Estimated by a model fitted to DFT

Within ML-estimated HSE06, Li on Zn's site next to Y on Zn's site in wurtzite ZnO is found to have a binding energy of the pair in charge state 0 of 0.62 eV.
Within ML-predicted HSE06, As on the O sublattice next to substitutional Y on the Hf site in baddeleyite-type HfO2 is found to have a binding energy (positive if they attract) (As_O(+3) + Y_Hf(-1) → As_O–Y_Hf(+2)) of 1.04 eV.
Interstitial Li in the first coordination shell of the Co_i defect in diamond was studied in ML-estimated HSE06, where its binding energy of the neutral pair equals 2.51 eV.
Sc at a site normally held by Si as a nearest neighbour of Cu at an interstitial site in 4H-SiC (P63mc) was studied in surrogate HSE06, where its association energy for Sc_Si(0) + Cu_i(+1) → Sc_Si–Cu_i(+1) equals 0.77 eV.